Surrogate-model predictions

crystal; space group; case; functional; remark; result
ZnO; -; migration of the Br interstitial, +3 charge state; ML-estimated HSE06; -; migration barrier 1.07 eV
bixbyite In2O3; Ia-3; Be on In's site next to a vacancy of In; surrogate HSE06; shallow levels aren't counted; trap depth E_c − E_t (1-/3-) 0.09 eV
orthorhombic YF3; -; migration of the Cd interstitial, +2 charge state; ML-estimated r²SCAN; -; migration barrier 1.45 eV
CaF2; Fm-3m; Hf on Ca's site next to interstitial Cu; ML-estimated HSE06; shallow levels aren't counted; trap level E_t − E_v (1+/0) 7.96 eV
GaN; -; Ga on the N site adjacent to a Na-for-Ga substitution; surrogate HSE06; shallow levels aren't counted; trap level E_t − E_v (4+/2+) 0.96 eV
rhombohedral LaAlO3; R-3c; Mg on Al's site next to Ta on La's site; ML-HSE06; shallow levels aren't counted; trap level E_t − E_v (2+/1+) 0.11 eV
monoclinic HfO2; No. 14; N-for-O substitution adjacent to Be at an interstitial site; estimated HSE06; shallow levels aren't counted; trap level E_t − E_v (7+/6+) 0.33 eV
α-quartz SiO2; No. 154; S-for-O substitution adjacent to F at an interstitial site; ML-HSE06; shallow levels aren't counted; trap level E_t − E_v (3+/2+) 0.12 eV